Estimated by a model fitted to DFT

formula  theory  remark  result
orthorhombic Ta5B6(010)/tetragonal TiAl(110)  estimated r²SCAN+rVV10  -  ideal work of separation (W_sep) 4.5 J m⁻²
cubic PbTiO3(100)/orthorhombic AlInN2(100) [wurtzite (11-20)]  estimated r²SCAN+rVV10  -  ideal work of separation (W_sep) 2.81 J m⁻²
orthorhombic BaPd(010)/orthorhombic Ag2BaSnS4(001)  estimated r²SCAN+rVV10  this method failed a lab check: work of separation  ideal work of separation (W_sep) 1.43 J m⁻²
I-42m Cu2ZnGeSe4(001) on P63/mmc MgMoN2(10-12)  estimated r²SCAN+rVV10  -  ideal work of separation (W_sep) 0.61 J m⁻²
rhombohedral LaCuO3(10-14)/orthorhombic Ti6Ge5(010)  estimated r²SCAN+rVV10  -  ideal work of separation (W_sep) 4.93 J m⁻²
tetragonal Cr5B3(001)/cubic InP(100)  estimated r²SCAN+rVV10  this method failed a lab check: work of separation  ideal work of separation (W_sep) 3.65 J m⁻²
Pbca HfO2(001) on P21/c TaON(100)  estimated r²SCAN+rVV10  -  ideal work of separation (W_sep) 3.37 J m⁻²
cubic Rh(111)/monoclinic HgCdO2(11-1)  estimated r²SCAN+rVV10  this method failed a lab check: work of separation  ideal work of separation (W_sep) 1.72 J m⁻²
Pb(111)/matlockite-structured LaOBr(001) interface  estimated r²SCAN+rVV10  this method failed a lab check: a work of adhesion's change between two substrates  separation work 0.29 J m⁻²
I41/a SrWO4(001) on I41/amd TiO2(112)  estimated r²SCAN+rVV10  -  ideal work of separation (W_sep) 1.33 J m⁻²
tetragonal Zr2Ni(110)/hexagonal Ti(10-10)  estimated r²SCAN+rVV10  -  ideal work of separation (W_sep) 3.97 J m⁻²
cubic YNi2(111)/tetragonal TaNi2(001)  estimated r²SCAN+rVV10  -  ideal work of separation (W_sep) 3.59 J m⁻²